Estimated by a model fitted to DFT

We ran surrogate r²SCAN+rVV10 on a TiAl(001) [P4/mmm]/IrO2(101) [P42/mnm] junction and found that its W_sep is 7.1 J/m².
We ran surrogate r²SCAN+rVV10 on a Re(10-11) [P63/mmc]/ZnPdF6(0001) [R-3] junction (remark: this method failed a lab check: work of separation) and found that its W_sep is 4.1 J/m².
When a MoB2(01-12) [R-3m]/Ti9Se2(100) [Pbam] junction is calculated with surrogate r²SCAN+rVV10, the W_sep is 5 J/m².
We ran surrogate r²SCAN+rVV10 on a Hf3Ge2(100) [P4/mbm]/Y4C5(110) [Pbam] junction and found that its W_sep is 3.3 J/m².
When an Er(10-10) [P63/mmc]/Ca(110) [Fm-3m] junction is calculated with surrogate r²SCAN+rVV10, the W_sep is 1.4 J/m².
When Fm-3m TaC(100) on Pm-3m VTc(110) is calculated with surrogate r²SCAN+rVV10, the W_sep is 3.7 J/m².
We ran surrogate r²SCAN+rVV10 on a C(0001) [P63/mmc]/MnTe(10-12) [P63/mmc] junction (remark: this method failed a lab check: work of separation) and found that its W_sep is 0.3 J/m².
We ran surrogate r²SCAN+rVV10 on P21/c Pd7Se2(001) on Fm-3m PtSn2(111) and found that its W_sep is 2.2 J/m².
When a CuAlTe2(110) [I-42d]/MgRh2O4(110) [Fd-3m] junction is calculated with surrogate r²SCAN+rVV10, the W_sep is 2.2 J/m².
We ran surrogate r²SCAN+rVV10 on P-6m2 WC(10-10) on C2/c SrAl4O7(100) (remark: this method failed a lab check: work of separation) and found that its W_sep is 0.7 J/m².
We ran surrogate r²SCAN+rVV10 on Hf(0001) on VSi2(0001) (C40 structure) (remark: this method has passed no lab check, and failed one on pairs that react) and found that its W_sep is 4.4 J/m².
We ran surrogate r²SCAN+rVV10 on P21/c BaO2H2(001) on R-3m La2GeI2(0001) and found that its W_sep is 0.3 J/m².
We ran surrogate r²SCAN+rVV10 on a RuAl(100) [Pm-3m]/Zr2Si(211) [I4/mcm] junction and found that its W_sep is 5.6 J/m².
We ran surrogate r²SCAN+rVV10 on Fd-3m Si(111) on Cccm SrGa2Te4(010) and found that its W_sep is 0.8 J/m².
When a Ni2Ge(100) [Pnma]/C(110) [Fd-3m] junction is calculated with surrogate r²SCAN+rVV10 (remark: this method failed a lab check: work of separation), the W_sep is 3.3 J/m².
We ran surrogate r²SCAN+rVV10 on a CoSn2(101) [I4/mcm]/P2O5(100) [Pnma] junction (remark: this method failed a lab check: work of separation) and found that its W_sep is 0.2 J/m².